None of the values below was calculated or measured; each is a machine-learned estimate of what the named method would yield. Some random noise has been added.

The ML-estimated DFT-r2SCAN prediction for the dopant segregation energy of the Co interstitial placed at the Zn (hcp)-on-Si(111) interface (remark: an idealized interface) is about -1.5 eV.
When the (Bi_O + C_Ti) complex in rutile (titania) is treated with ML-estimated DFT-HSE06, the binding energy (positive if they attract) (between neutral defects) is 2.03 eV.
For the relaxed adhesion energy (work per area to split the interface, minimized over which surface keeps the impurity) of the Au(001)-on-WO$_3$(001) (monoclinic tungsten trioxide type) interface carrying B impurities at 1.3e15 cm⁻² (remark: not checked against measurements), ML-estimated DFT-r2SCAN yields about 1.1 J/m2.
Going by ML-estimated DFT-r2SCAN, the work of separation after relaxation for the Co(0001)/VB(111) (CrB type) boundary decorated with S at an areal density of 2.9 nm^-2 (remark: not checked against measurements) should be 4.3 J/m2.
In this work, the binding energy of the complex for neutral pair from neutral constituents (energy cost of separating the pair) for the P_O-Zn_i associate in ceria (cerium dioxide) (Fm-3m) at the ML-estimated DFT-HSE06 level is 2.3 eV.
If ML-estimated DFT-HSE06 is used for the vacancy-vacancy pair (Va_Zr–Va_Zr) in ZrSiO4 (I4_1/amd), the resulting binding energy (positive if they attract) (between neutral defects) is 1.2 eV.
ML-estimated DFT-r2SCAN puts the segregation energy (minimum dopant energy over interface sites minus its energy within the semiconductor) for the Tl (hcp)/Si(001) heterointerface hosting Te occupying one Si site (remark: an idealized interface) at about -2.7 eV.
ML-estimated DFT-HSE06 puts the E<sub>bind</sub> (isolated defects minus complex) for neutral pair from neutral constituents for a substitutional molybdenum dopant next to a substitutional germanium dopant (Mo<sub>Si</sub>–Ge<sub>Si</sub>) in Si at about 0.2 eV.
Estimated sequential binding energy (energy with which the preformed neutral cluster holds one further neutral interstitial) for a single N interstitial held at a dopant-vacancy complex of composition Ge2V in Si-I (ML-estimated DFT-HSE06): 3.8 eV.
The ML-estimated DFT-r2SCAN functional places the best-site segregation energy (interface minus semiconductor interior) for an interstitial Fe atom at the junction of Ni$_3$Ge and Ge(111) (remark: an idealized interface) at about -2.5 eV.
With the ML-estimated DFT-HSE06 functional, the vacancy-dopant cluster binding energy (amount by which the neutral cluster lies below all its isolated neutral parts) for the vacancy-dopant cluster S2Si2V in diamond-cubic Ge (Fd-3m) works out to 4.3 eV.
At the ML-estimated DFT-r2SCAN level, the dopant segregation energy (best interface site relative to the semiconductor interior, negative if the interface is preferred) for Be on a host lattice site where Co meets SiGe(110) (remark: an idealized interface) is about -1.1 eV.
The ML-estimated r²SCAN+rVV10 work of separation (relaxed separated slabs minus the joined interface, per unit area, with the impurity on its preferred side) for the In(101)-on-Al-terminated V$_2$AlC(0001) (211 MAX type) interface carrying 0.29 ML of B (remark: this method has passed no lab check, and failed one on pairs that react) is 1.7 J/m2.
For a system consisting of diamond-cubic Ge containing the Co interstitial attached to a cluster of one Sn substituted next to a vacancy (remark: all defects neutral), the ML-estimated DFT-HSE06 interstitial-to-cluster binding energy is 2.69 eV.
Q: What is the ML-estimated DFT-r2SCAN interfacial dopant segregation energy for Rh$_2$Sn (relaxed from COD 1522864) on Si(111) with the C_i defect at the interface (remark: an idealized interface)? A: about -1.85 eV.
